# Estimates from a network trained on simulations for known or invented materials

Crystal; Method; Remark; Result
a-Sc0.6Tb0.4O1.5/GaN insulator-semiconductor interface; ML-r²SCAN with hybrid band edges; "a learned potential made the glass; this method failed a lab check; 4f levels left out"; conduction band offset (Sc0.6Tb0.4O1.5 relative to GaN) 1.6 eV
a-Ta0.8Al0.2O2.3/GaN insulator-semiconductor interface; ML-r²SCAN with hybrid band edges; "a learned potential made the glass; this method failed a lab check"; conduction band offset (Ta0.8Al0.2O2.3 relative to GaN) 1.5 eV
a-Ga2Ti2O7/1L-WSe2 insulator-semiconductor interface; ML-r²SCAN with hybrid band edges; "a learned potential made the glass; this method failed a lab check"; conduction band offset (Ga2Ti2O7 relative to WSe2) 0.2 eV
a-Sc2O3/Ge insulator-semiconductor interface; ML-r²SCAN with hybrid band edges, after melting in r²SCAN; this method failed a lab check; conduction band offset (Sc2O3 relative to Ge) 2.6 eV
amorphous Si0.7B0.3O1.85 on GaN; ML-r²SCAN with hybrid band edges; "a learned potential made the glass; this method failed a lab check"; conduction band offset (Si0.7B0.3O1.85 relative to GaN) 4.3 eV
amorphous Ti0.8Zn0.2O1.8 on monolayer WS2; ML-r²SCAN with hybrid band edges; "a learned potential made the glass; this method failed a lab check"; conduction band offset (Ti0.8Zn0.2O1.8 relative to WS2) 0.3 eV
a-Zr0.7Nb0.3O2.15/InGaAs2 insulator-semiconductor interface; ML-r²SCAN with hybrid band edges; "a learned potential made the glass; this method failed a lab check"; conduction band offset (Zr0.7Nb0.3O2.15 relative to InGaAs2) 1.9 eV
a-Sc0.7Ga0.3O1.5/4H-SiC insulator-semiconductor interface; ML-r²SCAN with hybrid band edges; "a learned potential made the glass; this method failed a lab check"; conduction band offset (Sc0.7Ga0.3O1.5 relative to 4H-SiC) 0.4 eV
a-SrO1.29Si0.14/GaN insulator-semiconductor interface; ML-r²SCAN with hybrid band edges; "a learned potential made the glass; this method failed a lab check"; conduction band offset (Sr1O1.29Si0.14 relative to GaN) 1.4 eV
a-Sc0.8Sm0.2O1.5/GaN insulator-semiconductor interface; ML-r²SCAN with hybrid band edges; "a learned potential made the glass; this method failed a lab check; 4f levels left out"; conduction band offset (Sc0.8Sm0.2O1.5 relative to GaN) 1.6 eV
a-Dy0.7Ga0.3O1.5/1L-MoS2 insulator-semiconductor interface; ML-r²SCAN with hybrid band edges; "a learned potential made the glass; this method failed a lab check; 4f levels left out"; conduction band offset (Dy0.7Ga0.3O1.5 relative to MoS2) 2.8 eV
a-TaO1.52N0.65/1L-WSe2 insulator-semiconductor interface; ML-r²SCAN with hybrid band edges; "a learned potential made the glass; this method failed a lab check"; conduction band offset (Ta1O1.52N0.65 relative to WSe2) 0.0 eV